Approximate values: calculated results with some random noise added.

The approximate PBE0 prediction for the (+/2+) CTL above the VBM of the Be–Li complex (Be_Ga–Li_Ga) in monoclinic Ga2O3 (remark: the host may rearrange around Be_Ga–Li_Ga(+2); the host may rearrange around Be_Ga–Li_Ga(+1)) is 1.2 eV.
With exchange and correlation described by approximate r2SCAN, the migration energy in the (0 0 1) plane for migration of the Sn_Ga–V_Ga pair in GaN (q = -2) is about 2.3 eV.
Density functional theory with approximate PBE0 puts the Eb (isolated defects minus complex) for Sc_Hf^{•} + Si_Hf^{•} ⇌ (Sc_Hf-Si_Hf)^{••} for the Sc–Si complex (Sc_Hf–Si_Hf) in o-HfO2 (Pca21, no. 29) (remark: the host may rearrange around Sc_Hf–Si_Hf(+2); the host may rearrange around Sc_Hf(+1)) at about 0.1 eV.
As for the Hf–Y complex (Hf_La–Y_La) in A-La2O3 (remark: a level of Hf_La(0) may be missing), the Eb (isolated defects minus complex) for neutral defects with approximate HSE06 comes out at 0.27 eV.
The value we adopt for the approximate LDA (Quantum ESPRESSO, on a learned potential's structure) GB segregation energy E_seg per defect of the Ru(10-13) GB with S_i at site 1 and S_Ru at the large-volume site is -1.46 eV.
The valence band lineup (KSbO3 measured from NaTaO3) that approximate dielectric-dependent hybrid with spin–orbit coupling assigns to the KSbO3/NaTaO3 interface on a (001) SrTiO3 substrate is about -0.39 eV.
Our approximate HSE06 estimate of the (+/2+) CTL below the CBM for a nitrogen–silicon divacancy (V_N–V_Si) in beta-Si3N4 is 5.73 eV.
We report the approximate HSE06 with spin–orbit coupling valence band lineup (GaAs0.125P0.875 measured from Al0.125Ga0.875As0.625P0.375) for GaAs0.125P0.875/Al0.125Ga0.875As0.625P0.375 on GaAs0.125P0.875(001) as -0.5 eV.
